Values estimated by a neural network

ML-r2SCAN gives GaAsO3 (space group Pnma) an electron effective mass m* of 0.65 m₀.
ML-r2SCAN+rVV10 predicts that Na3ULi2Te6 (space group P1) has an electron effective mass m* of 5.5 m₀.
ML-r2SCAN gives Ba3Ca2(PO4)3F (space group P63/m) an electron effective mass m* of 0.53 m₀.
ML-r2SCAN+rVV10 gives Cs4CuGaTe4 (space group P-1) an electron effective mass m* of 0.99 m₀.
ML-r2SCAN+U gives RaAgFeF7 (space group Cc) an electron effective mass m* of 14.6 m₀.
ML-r2SCAN, without spin-orbit coupling, over all directions gives Ca4NiO5 (space group C2/m) an electron effective mass m* of 3.5 m₀.
ML-r2SCAN gives SrBiO2F (space group P21/m) an electron effective mass m* of 0.89 m₀.
ML-r2SCAN+rVV10 predicts that CdC5ONH5Cl2 (space group C2/c) has an electron effective mass m* of 4.6 m₀.
ML-r2SCAN+rVV10 gives MgH9C8N3O11 (space group P-1) an electron effective mass m* of 5.7 m₀.
ML-r2SCAN+rVV10 gives K3Na2GaBr6 (space group P21) an electron effective mass m* of 1.11 m₀.
ML-r2SCAN predicts that CoSbSe (space group P21) has an electron effective mass m* of 1.98 m₀.
ML-r2SCAN+rVV10 predicts that CsMg4As2Sb (space group I-4m2) has an electron effective mass m* of 0.33 m₀.
ML-r2SCAN+U gives CaCr4(AsO4)4 (space group P1) an electron effective mass m* of 3.0 m₀.
ML-r2SCAN+rVV10 predicts that Ge32Zn22O2 (space group P-1) has an electron effective mass m* of 0.162 m₀.
ML-r2SCAN+U predicts that CuCdAs2O7 (space group P1) has an electron effective mass m* of 11.5 m₀.
ML-r2SCAN+rVV10 gives Cs5AuBr4 (space group C2/m) an electron effective mass m* of 0.86 m₀.